Task: estimate the ML-r2SCAN+rVV10 result for the Pb(110)/1L MoSi2N4 contact.
Answer: unrelaxed work of separation W_sep 0.3 J/m^2

Task: estimate the ML-DFT-PBEsol result for monoclinic Ba1 Pd1 Zn11 (space group C2/m).
Answer: ρ(300 K) 24 μΩ cm

Q: What does ML-DFT-r2SCAN give for the (0001) surface of C13H9BrN2 (space group P-1)?
A: The ionization energy is 5.2 eV.

Q: What does ML-r2SCAN+U give for Bi2CdMnO6 (space group P1)?
A: The formation energy per atom is -1.5 eV per atom.

Q: What does ML-DFT-r2SCAN give for monoclinic Ac2 Ca1 H8 O8 (space group P21/c)?
A: The high-frequency dielectric constant ε_∞ is 3.0.

Task: estimate the ML-DFT-r2SCAN result for orthorhombic Ag1 F5 Ni2 (space group Cmcm).
Answer: CBM effective mass 0.6 m_0

Task: estimate the ML-HSE06+SOC result for the InAs–In0.8125Ga0.1875As0.75Sb0.25 heterointerface grown on GaSb(001) (remark: this method failed a lab check).
Answer: hole barrier from the first layer into the second layer -0.2 eV

Task: estimate the ML-r2SCAN+rVV10 result for Rh(111) on ζ-Fe2N-structured Mo2C(111) (remark: this method failed a lab check).
Answer: W_sep 4.3 J/m^2